# Properties predicted by machine learning for real and hypothetical materials (not simulated directly)

Calculations on B6 Pd9 Rh1 Ru5 (#160) with ML-r2SCAN yield a predicted bandgap energy of 0.0 eV.
Calculations on Ag1 Br6 Cs4 Mn4 Rb1 (#2) with ML-r2SCAN+rVV10 yield a valence-band hole effective mass of 5 m0.
Calculations on the Mo(La) alloy at 600 K with ML-r2SCAN yield a grain boundary segregation free energy of -2.2 eV.
Calculations on Hf1 Na7 S16 Sc4 Ti3 (#74) with ML-r2SCAN yield a valence-band hole effective mass of 7 m0.